- Gd₄La₄Nb₇O₃₂V (P2, no. 3), (001) face: ML-RPBE DFT-RPBE adsorption energy E_ads of N 2.46 eV